At the ML-r2SCAN+rVV10 level, C20H40CuN6O6 [P-1] shows an estimated bandgap of 1.75 eV.
At the ML-DFT-r2SCAN level, P₄₇Fe₄₀Zr₁₃ glass (remark: a learned potential made the glass; the modulus is about 15% above a fully relaxed glass's) shows a Young's modulus of 144 GPa.
According to ML-r2SCAN with HSE06's shift, B₂O₃/ZnO-doped SiO₂ glass (15.6 mol% B₂O₃ and 3.5 mol% ZnO) (remark: a learned potential made the glass; this method failed a lab check) has an estimated optical band gap (Tauc) of 7.53 eV.
According to ML-r2SCAN+U, W₄Mn₄La₃Sr₅O₂₄ [P1] has an incompressibility of 145 GPa.
At the ML-r2SCAN+U level, Mo₃₁CrO₄₈ [R3] shows a heat of formation of -1.91 eV/atom.
According to ML-r2SCAN and r2SCAN+rVV10, ordered CdTe₀.₇₅S₀.₂₅ [I4̄2m] has an optical dielectric constant of 7.11.
According to ML-DFT-PBEsol, Al₂Mn₅Ti₃Ta₂B₆ [R3] has an electrical resistivity at 300 K of 71 μΩ-cm.
According to ML-HSE06 + spin-orbit coupling, the AlAsSb (87.5% Sb)–Al₀.₆₂₅Ga₀.₃₇₅As₀.₃₇₅Sb₀.₆₂₅ heterointerface, pseudomorphic on InP(001) (remark: this method failed a lab check) has a VBM of AlAs₀.₁₂₅Sb₀.₈₇₅ relative to Al₀.₆₂₅Ga₀.₃₇₅As₀.₃₇₅Sb₀.₆₂₅ of 0.07 eV.
According to ML-r2SCAN+rVV10, the (Ge_Sb + Sb_Ge) defect complex in GeSb₄S₇ [P3̄m1] (charge: 0) has a formation energy of a close antisite pair of 0.01 eV.
At the ML-r2SCAN+rVV10 level, In₂O₃-ZnO-SnO₂-HfO₂ glass (27.3 mol% ZnO, 13.6 mol% SnO₂ and 7.6 mol% HfO₂, balance In₂O₃) (remark: a learned potential made the glass) shows a density of 6.86 g/cm³.
At the ML-r2SCAN, quasi-harmonic to first order level, Ta3AsC2 [P63/mmc] shows a r2SCAN-calculated average linear thermal expansivity at T = 300 K of 6.4 10⁻⁶/K.
At the ML-HSE06 with spin-orbit coupling where it matters, over all directions level, YHf3N5 [R3] shows a CBM effective mass of 0.66 mₑ.
According to ML-DFT-r2SCAN, the W₂Bi₇Am₃O₂₁ (001) surface [Pnma] has a VBM depth below vacuum of 4.20 eV.
At the ML-r2SCAN+rVV10 with HSE06 band edges level, a Bi vacancy in dibismuth triselenide [C2/m] (defect formation energy minimized over growth conditions) (remark: further charges may be stable) shows a defect formation energy with E_F halfway between the VBM and CBM of 1.11 eV.
According to ML-r2SCAN with hybrid band edges, 4H-SiC covered by amorphous B₂Mg₂O₅ (remark: a learned potential made the glass; this method failed a lab check) has a ΔE_c (B₂Mg₂O₅ relative to 4H-SiC) of 1.59 eV.
According to ML-HSE06 + spin-orbit coupling, Ge/Si0.3125Ge0.6875 on GaP(001) (remark: this method failed a lab check) has a CBM of Si₀.₃₁₂₅Ge₀.₆₈₇₅ relative to Ge of -0.14 eV.